- Si₀.₄₆₈₇₅Ge₀.₅₃₁₂₅/Si₀.₇₈₁₂₅Ge₀.₂₁₈₇₅ heterostructure on a (110) Si₀.₂₅Ge₀.₇₅ substrate: ML-HSE06+SOC (remark: this method failed a lab check) hole barrier from Si₀.₄₆₈₇₅Ge₀.₅₃₁₂₅ into Si₀.₇₈₁₂₅Ge₀.₂₁₈₇₅ 0.17 eV
- In₀.₇₅Al₀.₂₅As₀.₆₂₅P₀.₃₇₅/In₀.₄₃₇₅Al₀.₅₆₂₅As₀.₃₁₂₅Sb₀.₆₈₇₅ heterostructure on a (001) Al₀.₅₆₂₅Ga₀.₄₃₇₅Sb substrate: ML-HSE06+SOC (remark: this method failed a lab check) hole barrier from In₀.₇₅Al₀.₂₅As₀.₆₂₅P₀.₃₇₅ into In₀.₄₃₇₅Al₀.₅₆₂₅As₀.₃₁₂₅Sb₀.₆₈₇₅ -0.33 eV
- GaP/In₀.₂₅Al₀.₇₅P heterostructure on a (001) GaAs substrate: ML-HSE06+SOC (remark: this method failed a lab check) hole barrier from GaP into In₀.₂₅Al₀.₇₅P 0.53 eV
- In₀.₇₅Ga₀.₂₅As₀.₈₁₂₅Sb₀.₁₈₇₅/ZnTe heterostructure on a (001) GaSb substrate: ML-HSE06+SOC (remark: this method failed a lab check) hole barrier from In₀.₇₅Ga₀.₂₅As₀.₈₁₂₅Sb₀.₁₈₇₅ into ZnTe 0.29 eV
- In0.125Al0.375Ga0.5As0.125Sb0.875/CdSe on InP(110): ML-HSE06+SOC (remark: this method failed a lab check) hole barrier from In₀.₁₂₅Al₀.₃₇₅Ga₀.₅As₀.₁₂₅Sb₀.₈₇₅ into CdSe 1.44 eV
- GaAs0.5Sb0.5/AlP on Zn0.625Mg0.375Se(001): ML-HSE06+SOC (remark: this method failed a lab check) hole barrier from GaAs₀.₅Sb₀.₅ into AlP 1.38 eV
- In₀.₁₈₇₅Ga₀.₈₁₂₅As₀.₂₅Sb₀.₇₅/In₀.₂₅Al₀.₇₅Sb heterostructure on a (001) GaSb substrate: ML-HSE06+SOC (remark: this method failed a lab check) hole barrier from In₀.₁₈₇₅Ga₀.₈₁₂₅As₀.₂₅Sb₀.₇₅ into In₀.₂₅Al₀.₇₅Sb 0.16 eV
- InP/In₀.₇₅Ga₀.₂₅As₀.₃₇₅P₀.₆₂₅ heterostructure on a (001) InAs substrate: ML-HSE06+SOC (remark: this method failed a lab check) hole barrier from InP into In₀.₇₅Ga₀.₂₅As₀.₃₇₅P₀.₆₂₅ -0.21 eV
- Si₀.₀₃₁₂₅Ge₀.₉₆₈₇₅/Si₀.₄₀₆₂₅Ge₀.₅₉₃₇₅ heterostructure on a (110) Si₀.₁₂₅Ge₀.₈₇₅ substrate: ML-HSE06+SOC (remark: this method failed a lab check) hole barrier from Si₀.₀₃₁₂₅Ge₀.₉₆₈₇₅ into Si₀.₄₀₆₂₅Ge₀.₅₉₃₇₅ 0.29 eV
- In0.0625Ga0.9375As/In0.75Ga0.25As0.3125P0.6875 on GaP(001): ML-HSE06+SOC (remark: this method failed a lab check) hole barrier from In₀.₀₆₂₅Ga₀.₉₃₇₅As into In₀.₇₅Ga₀.₂₅As₀.₃₁₂₅P₀.₆₈₇₅ 0.19 eV
- Si₀.₂₅Ge₀.₇₅/Ga heterostructure on a (001) Si substrate: ML-HSE06+SOC (remark: this method failed a lab check) hole barrier from Si₀.₂₅Ge₀.₇₅ into Ga 0.08 eV
- In0.0625Al0.5Ga0.4375As/In0.25Al0.75As0.1875Sb0.8125 on InP(001): ML-HSE06+SOC (remark: this method failed a lab check) hole barrier from In₀.₀₆₂₅Al₀.₅Ga₀.₄₃₇₅As into In₀.₂₅Al₀.₇₅As₀.₁₈₇₅Sb₀.₈₁₂₅ -0.61 eV
- In₀.₈₇₅Al₀.₁₂₅As₀.₂₅P₀.₇₅/In₀.₁₂₅Ga₀.₈₇₅As heterostructure on a (001) In₀.₃₇₅Al₀.₆₂₅As substrate: ML-HSE06+SOC (remark: this method failed a lab check) hole barrier from In₀.₈₇₅Al₀.₁₂₅As₀.₂₅P₀.₇₅ into In₀.₁₂₅Ga₀.₈₇₅As -0.42 eV
- ZnS₀.₁₂₅Te₀.₈₇₅/InAs₀.₅P₀.₅ heterostructure on a (110) InAs substrate: ML-HSE06+SOC (remark: this method failed a lab check) hole barrier from ZnS₀.₁₂₅Te₀.₈₇₅ into InAs₀.₅P₀.₅ 0.00 eV
- In₀.₈₇₅Ga₀.₁₂₅As₀.₄₃₇₅P₀.₅₆₂₅/In₀.₃₁₂₅Al₀.₆₈₇₅As₀.₇₅P₀.₂₅ heterostructure on a (001) InAs₀.₆₈₇₅P₀.₃₁₂₅ substrate: ML-HSE06+SOC (remark: this method failed a lab check) hole barrier from In₀.₈₇₅Ga₀.₁₂₅As₀.₄₃₇₅P₀.₅₆₂₅ into In₀.₃₁₂₅Al₀.₆₈₇₅As₀.₇₅P₀.₂₅ 0.05 eV
- Mg₀.₁₈₇₅Zn₀.₈₁₂₅O/Al₀.₀₆₂₅Ga₀.₉₃₇₅N heterostructure on a (101̄0) ZnO substrate: ML-HSE06+SOC (remark: this method failed a lab check) hole barrier from Mg₀.₁₈₇₅Zn₀.₈₁₂₅O into Al₀.₀₆₂₅Ga₀.₉₃₇₅N -0.11 eV